# Predictions of a model fitted to DFT for materials that may not exist

Sc9Al16Pt7Au (Pm); ML-r²SCAN; Drude plasma frequency: 2.92 eV
a-HfSiON (35.8 at.% Hf, 2.7 at.% Si, 30.8 at.% O and 30.8 at.% N); ML-r²SCAN+rVV10 (remark: a learned potential made the glass); formation energy E<sub>f</sub>: -2.64 eV atom⁻¹
amorphous tantalum aluminum zirconium oxide (Al/(Ta+Al+Zr) = 0.31, Zr/(Ta+Al+Zr) = 0.29); ML-r²SCAN with HSE06's shift (remark: a learned potential made the glass; this method failed a lab check); estimated Tauc-plot optical bandgap: 4.91 eV
OZr (C2/m), (0 1 0)-oriented surface; ML-r²SCAN; vacuum work function: 2.79 eV
BaHfN2 (P4/nmm), V on Hf's site; ML-r²SCAN with HSE06 band edges (remark: further charges may be stable); (+1/0) level relative to the valence band maximum: 1.43 eV
LiN<sub>3</sub>Zr<sub>2</sub> (Immm); ML-HSE; estimated band-gap energy: 1.43 eV
InGaAs (In content 87.5%)/Al<sub>0.8125</sub>Ga<sub>0.1875</sub>As<sub>0.25</sub>Sb<sub>0.75</sub> heterojunction on In<sub>0.5625</sub>Al<sub>0.4375</sub>As(001); ML-HSE06 + SOC (remark: this method failed a lab check); E<sub>c</sub>(Al<sub>0.8125</sub>Ga<sub>0.1875</sub>As<sub>0.25</sub>Sb<sub>0.75</sub>) - E<sub>c</sub>(In<sub>0.875</sub>Ga<sub>0.125</sub>As): 1.12 eV
PbFe(TeO3)2 (C2/c), (20-1) surface; ML-r²SCAN+U; VBM depth below vacuum: 4.32 eV
H<sub>9</sub>Ir<sub>2</sub>K<sub>3</sub> (P6<sub>3</sub>/mmc); ML-r²SCAN, quasi-harmonic to first order; r2SCAN-calculated average linear thermal expansivity at T = 300 K: 29.4 ppm/K
a-SiAlBiON (17.2 at.% Si, 12.6 at.% Al, 12.2 at.% Bi, 30.7 at.% O and 27.3 at.% N); ML-r²SCAN+rVV10 (remark: a learned potential made the glass); gravimetric density: 4.87 g/cc
BaGaGeH (P3m1), Ge vacancy; ML-HSE (remark: further charges may be stable); (0/−1) level relative to the valence band maximum: 0.60 eV
amorphous SiO2/HfO2 with an oxide layer of 50% Gd and 50% Pm; ML-r²SCAN (remark: a learned potential made the glass; this method failed a lab check; the HfO2 is largely crystalline); change in threshold voltage: -0.508 V
AlCsS2 (C2/c); ML-HSE; estimated band-gap energy: 4.60 eV
amorphous Zr88Ga12 oxide; ML-r²SCAN (remark: a learned potential made the glass); ε<sub>s</sub>: 22.6
Bi<sub>20</sub>Ca<sub>5</sub>S<sub>21</sub>Se<sub>14</sub> (P4<sub>1</sub>2<sub>1</sub>2), Bi<sub>i</sub> center, in the growth that favours it most; ML-r²SCAN+rVV10 with HSE06 band edges (remark: further charges may be stable); formation energy (E<sub>F</sub> = E<sub>g</sub>/2): 0.32 eV
amorphous Si41Mg35Al18Sr6 oxynitride with 28% N; ML-r²SCAN (remark: a learned potential made the glass); estimated band gap including tail states: 3.24 eV
amorphous titanium aluminum oxide (Al/(Ti+Al) = 0.33); ML-r²SCAN+rVV10 (remark: a learned potential made the glass); gravimetric density: 3.72 g/cc
a-Sr–N–H (27 at.% Sr, 39 at.% N and 34 at.% H, mass density 2.031 g cm⁻³); ML-r²SCAN+rVV10 (remark: a learned potential made the glass); tensile modulus: 57 GPa
NaTaO<sub>3</sub>/LaScO<sub>3</sub> heterojunction on KTaO<sub>3</sub>(001); an ML model of a dielectric-dependent hybrid + SOC (remark: this method failed a lab check); E<sub>c</sub>(LaScO<sub>3</sub>) - E<sub>c</sub>(NaTaO<sub>3</sub>): 2.27 eV
monolayer BiOCl contacted by Cd(10-10); ML-r²SCAN+rVV10 with HSE06 band edges (remark: this method failed a lab check); n-type Schottky barrier: -0.29 eV
La<sub>3</sub>O<sub>14</sub>Si<sub>4</sub>Y (P1), (0 1 0)-oriented surface, from the bulk band edges; ML-r²SCAN; VBM depth below vacuum: 6.96 eV
Ca<sub>9</sub>GaHg<sub>3</sub>Mg<sub>7</sub> (P2<sub>1</sub>/m); ML-r²SCAN; Drude plasma frequency: 2.86 eV
TiC on top of Si(110), with segregated Se; ML-r²SCAN; specific interfacial energy: 0.58 J/m²
O<sub>9</sub>Se<sub>3</sub>Y<sub>2</sub> (P6<sub>3</sub>/m), V<sub>O</sub><sup>×</sup> center, O-rich; ML-r²SCAN; E<sub>form</sub>: 2.81 eV